{"formula": "NaLiH₄ (112)", "sg": "#140", "case": "from the bulk band edges", "xc": "ML-hybrid DFT (HSE06)", "ionization potential [eV]": 5.7}
{"formula": "Ca₄V₆Fe₅Re₅B₁₅", "sg": "#202", "xc": "ML-DFT (r2SCAN)", "ΔH_f [eV atom⁻¹]": -0.4}
{"formula": "Ga₀.₃₇₅In₀.₆₂₅As/Al₀.₆₈₇₅In₀.₃₁₂₅As heterojunction, pseudomorphic on InP(001)", "xc": "ML-HSE06+SOC", "remark": "this method failed a lab check", "valence band offset E_v(In₀.₆₂₅Ga₀.₃₇₅As) − E_v(In₀.₃₁₂₅Al₀.₆₈₇₅As) [eV]": 0.3}
{"formula": "Fm-3m BaO(100) covered by Pnma LaRhO₃(100), fit 2", "xc": "ML-r2SCAN+rVV10 with HSE06 band edges", "valence band offset E_v(LaRhO₃) − E_v(BaO) [eV]": 0.3}
{"formula": "Zn₃Co₃(AsO₄)₄", "sg": "#14", "xc": "ML-hybrid DFT (HSE06)", "predicted E_gap [eV]": 3.6}
{"formula": "Ba2PtZn3", "sg": "Fmmm", "case": "(011) surface", "xc": "ML-DFT (r2SCAN)", "work function Φ [eV]": 2.6}
{"formula": "Pr₂Ru₃Ga₅ (001)", "sg": "#15", "xc": "ML-RPBE", "DFT-RPBE adsorption energy E_ads of H [eV]": -0.4}
{"formula": "Ca2In17", "sg": "R-3m", "case": "(0001) surface", "xc": "ML-r2SCAN+rVV10", "E_surf [J/m^2]": 0.5}
{"formula": "a-Ta₀.₇Hf₀.₃O₂.₃₅/Ga₂AsP gate stack", "xc": "ML-r2SCAN with hybrid band edges", "remark": "a learned potential made the glass; this method failed a lab check", "ΔE_c (Ta₀.₇Hf₀.₃O₂.₃₅ minus Ga₂AsP) [eV]": 1.0}
{"formula": "LiAg₇Hg₁₆P₈S₄O₂₈ (221)", "sg": "#55", "xc": "ML-DFT (r2SCAN)", "E_surf [J/m^2]": 0.4}
{"formula": "Rb2CeTe4PbCl12", "sg": "P21", "case": "(001) surface", "xc": "ML-r2SCAN+rVV10", "ionization potential [eV]": 6.5}
{"formula": "Sn₃PoSeS", "sg": "#11", "xc": "ML-r2SCAN+rVV10", "valence-band hole effective mass [mₑ]": 0.25}
{"formula": "Si0.15625Ge0.84375/Si0.5625Ge0.4375 on Si0.25Ge0.75(001)", "xc": "ML-HSE06+SOC", "remark": "this method failed a lab check", "valence band offset E_v(Si₀.₁₅₆₂₅Ge₀.₈₄₃₇₅) − E_v(Si₀.₅₆₂₅Ge₀.₄₃₇₅) [eV]": 0.3}
{"formula": "SbBiS₃ (102)", "sg": "#62", "case": "from the bulk band edges", "xc": "ML-r2SCAN+rVV10", "ionization potential [eV]": 5.8}
{"formula": "LaYTe₆ (111)", "sg": "#38", "xc": "ML-r2SCAN+rVV10", "work function Φ [eV]": 4.7}
{"formula": "film of Tl(0001) on zinc blende-structured SiC(110)", "xc": "ML-r2SCAN+rVV10 with HSE06 band edges", "electron barrier height [eV]": 0.6}
{"formula": "Y2Ag2GeSi", "sg": "P-6m2", "xc": "ML-DFT (r2SCAN)", "ΔH_f [eV atom⁻¹]": -0.6}
{"formula": "Ca5Nb6Al6Ni7", "sg": "R-3m", "case": "(0001) surface", "xc": "ML-r2SCAN+rVV10", "E_surf [J/m^2]": 1.2}
{"formula": "CdGa30P30S", "sg": "P1", "xc": "ML-DFT (r2SCAN)", "electronic contribution to the dielectric constant from r2SCAN": 9}
{"formula": "MgAlSiTiOx glass (Mg:Al:Si:Ti = 49:33:12:6)", "xc": "ML-DFT (r2SCAN)", "remark": "a learned potential made the glass", "E_form [eV atom⁻¹]": -3.0}
{"formula": "P-4m2 InGaSb₂(001) [zincblende (100)] covered by I-42d SiO₂(001)", "xc": "ML-r2SCAN+rVV10 with HSE06 band edges", "valence band offset E_v(SiO₂) − E_v(InGaSb₂) [eV]": -4.7}
{"formula": "SiLaOx glass (Si:La = 61:39)", "xc": "ML-hybrid DFT (HSE06)", "remark": "a learned potential made the glass", "predicted band gap including tail states [eV]": 5.8}
{"formula": "BaRhTaO₆", "sg": "#149", "xc": "ML-DFT (r2SCAN)", "valence-band hole effective mass [mₑ]": 5}
{"formula": "Si-B-O-N glass (cation ratio Si:B = 93:7, N/(N+O) = 0.35)", "xc": "ML-r2SCAN with HSE06's shift", "remark": "a learned potential made the glass; this method failed a lab check", "predicted Tauc gap [eV]": 5.3}
{"formula": "Ca3TiN3H", "sg": "Immm", "xc": "ML-hybrid DFT (HSE06)", "predicted E_gap [eV]": 2.1}
{"formula": "CsSn₂In₉", "sg": "#11", "xc": "ML-r2SCAN+rVV10", "K_0 [GPa]": 35}
{"formula": "BaAu₂Si₂ (310)", "sg": "#64", "xc": "ML-DFT (r2SCAN)", "work function Φ [eV]": 3.5}
{"formula": "amorphous SiO2/HfO2 with an oxide layer of 50% Ca and 50% Zr", "xc": "ML-DFT (r2SCAN)", "remark": "a learned potential made the glass; this method failed a lab check; the HfO2 is largely crystalline", "ΔV_T [V]": -0.49}
{"formula": "Zn₂O₂At", "sg": "#12", "xc": "ML-DFT (r2SCAN)", "predicted E_gap [eV]": 0.1}
{"formula": "monolayer MoS2 on Ru(10-11)", "xc": "ML-r2SCAN+rVV10", "work of adhesion W_adh for rigid separation [J/m^2]": 1.9}
{"formula": "CaLaCrTiO₆", "sg": "#51", "xc": "ML-hybrid DFT (HSE06)", "predicted E_gap [eV]": 3.3}
{"formula": "Sc₂Rh₃In₂", "sg": "#166", "xc": "ML-DFT (r2SCAN)", "free-carrier plasma frequency [eV]": 4.0}